Surrogate-model predictions

Crystal; Method; Remark; Work of separation [J/m^2]
cubic PbS (110)/monoclinic HfS3 (001) interface; estimated r2SCAN+rVV10; -; 0.34
trigonal NiTe2 (0001)/monoclinic TaSe3 (001) interface; estimated r2SCAN+rVV10; -; 0.38
orthorhombic ZrSi2 (010)/cubic LiI (100) interface; estimated r2SCAN+rVV10; this method failed a lab check: work of separation; 0.72
Pt (001) on a MoO2 (100) substrate; estimated r2SCAN+rVV10; this method has passed no lab check, and failed one on pairs that react; 2.03
Ce (111) on a Ta2B (101) substrate; estimated r2SCAN+rVV10; this method has passed no lab check, and failed one on pairs that react; 3.58
cubic K2SnCl6 (100)/hexagonal CdS (11-20) interface; estimated r2SCAN+rVV10; -; 0.32
cubic MgAg (110)/cubic Pd (100) interface; estimated r2SCAN+rVV10; -; 3.8
P21/c TaON(100) on R-3c NdAlO3(11-20); estimated r2SCAN+rVV10; -; 1.8
C2/m Nb6C5(11-1) on P6/mmm SrPd5(11-21); estimated r2SCAN+rVV10; -; 3.77
tetragonal In (101)/cubic Nb (111) interface; estimated r2SCAN+rVV10; -; 2.92
cubic NbRh3 (110)/rhombohedral Y6WO12 (01-12) interface; estimated r2SCAN+rVV10; this method failed a lab check: work of separation; 2.25
hexagonal MoTe2 (0001)/cubic RbCl (110) interface; estimated r2SCAN+rVV10; -; 0.22
rhombohedral CuAlO2 (01-12)/cubic ZnTe (110) interface; estimated r2SCAN+rVV10; -; 0.56
cubic LiGa (111)/GaSe (0001) (P-6m2) interface; estimated r2SCAN+rVV10; this method failed a lab check: work of separation; 0.38
cubic VIr3 (100)/cubic ZnTe (100) interface; estimated r2SCAN+rVV10; this method failed a lab check: work of separation; 2.82
Zn (0001) on a C-terminated Ti3AlC (111) substrate; estimated r2SCAN+rVV10; this method has passed no lab check, and failed one on pairs that react; 2.16
Ca (001) on a S-terminated Ti2SC (0001) substrate; estimated r2SCAN+rVV10; this method has passed no lab check, and failed one on pairs that react; 2.67
hexagonal NbB2 (0001)/orthorhombic HfTe5 (010) interface; estimated r2SCAN+rVV10; -; 2.11
orthorhombic HfSi (001)/hexagonal BeO (10-10) interface; estimated r2SCAN+rVV10; this method failed a lab check: work of separation; 0.81
hexagonal VB2 (10-11)/rhombohedral BiI3 (01-12) interface; estimated r2SCAN+rVV10; this method failed a lab check: work of separation; 0.72
Fd-3m HfMo2(111) on P63mc BeO(0001)B; estimated r2SCAN+rVV10; this method failed a lab check: work of separation; 2.92
orthorhombic PtF4 (110)/cubic CaF2 (111) interface; estimated r2SCAN+rVV10; -; 0.78
tetragonal Cu2ZnSnS4 (001)/trigonal BaSb2O6 (10-12) interface; estimated r2SCAN+rVV10; -; 1.12
monoclinic HfTe3 (001)/rhombohedral Ti5Al2C3 (0001) interface; estimated r2SCAN+rVV10; -; 2.69
Pa-3 CuS2(100) on P42/mnm IrO2(101); estimated r2SCAN+rVV10; -; 1.07
P63/mmc SrAgP(0001) on P6322 BaAl2O4(0001); estimated r2SCAN+rVV10; -; 1.59
hexagonal Zr3Al3C5 (0001)/tetragonal LiOH (001) interface; estimated r2SCAN+rVV10; this method failed a lab check: work of separation; 0.81
Cu (001) on a Ti2N (110) substrate; estimated r2SCAN+rVV10; this method has passed no lab check, and failed one on pairs that react; 3.28
Ag (001) on a BaO-terminated BaZrO3 (001) substrate; estimated r2SCAN+rVV10; this method failed a lab check: a work of adhesion's change between two substrates; 0.61
Cmce CoGe2(111) on Pnma SnSe(100); estimated r2SCAN+rVV10; this method failed a lab check: work of separation; 0.64
hexagonal NbAu2 (10-10)/tetragonal NbAs (103) interface; estimated r2SCAN+rVV10; -; 3.56
P63/mmc Ti3SiC2(0001) on P6/mmm HfB2(10-11); estimated r2SCAN+rVV10; -; 4.18